Learned estimates of DFT results for known or invented materials.

compound, space group, method, shear modulus [GPa]
FeNb2, "C2/m, No. 12", ML-r2SCAN meta-GGA, 51